The following values are all machine-learning estimates of the named functional's results, rather than calculations or measurements. Some random noise has been added.

We consider interstitial Ag captured by an empty O lattice site in rutile TiO2, for which the ML-predicted HSE06 binding energy (separated minus paired, all defects neutral) is 1.3 eV.
Result for the first-neighbour pair formed by Al on the Ga sublattice and the Co interstitial in crystalline InGaZnO4, with Ga and Zn ordered in rows, ML-predicted HSE06 level, binding energy (drop in energy from two distant neutral defects to one neutral pair): 0.86 eV.
ML-predicted HSE06 puts the pair dissociation energy (energy needed to split the neutral pair into isolated neutral defects) for wurtzite GaN containing an extra Au atom between lattice sites and a single Al interstitial as nearest neighbours at 1.84 eV.
For the Ag-on-Ga substitution adjacent to substitutional Li on the Ga site in GaP, ML-predicted HSE06 gives the association energy (energy released on pairing, with all species neutral) as about 0.2 eV.
